Surrogate-model predictions for real and hypothetical materials

BaMo<sub>2</sub>O<sub>4</sub> (#59) by ML-r2SCAN+U => vibrational Helmholtz energy A<sub>vib</sub> at 100 K 57.1 meV per atom
Na<sub>15</sub>ThCr<sub>2</sub>Sn<sub>2</sub>O<sub>17</sub> (#5) by ML-r2SCAN+U => vibrational Helmholtz energy A<sub>vib</sub> at 100 K 53.4 meV per atom